Estimates for ideal, clean interfaces

| compound | functional | remark | work of separation W_sep [J m⁻²] |
|---|---|---|---|
| PtSi(100) (Pnma)/CoPt(101) (P4/mmm) interface | ML-predicted r2SCAN+rVV10 | - | 3.3 |
| ScB2(10-11) (P6/mmm)/Dy(10-11) (P63/mmc) interface | ML-predicted r2SCAN+rVV10 | - | 2.7 |
| I4/mmm NbGa3(001) on Amm2 KNbO3(010) | ML-predicted r2SCAN+rVV10 | this method failed a lab check: work of separation | 1.32 |
| SiTe2(0001) (P-3m1)/CuMnAs(001) (P4/nmm) interface | ML-predicted r2SCAN+rVV10 | - | 1.64 |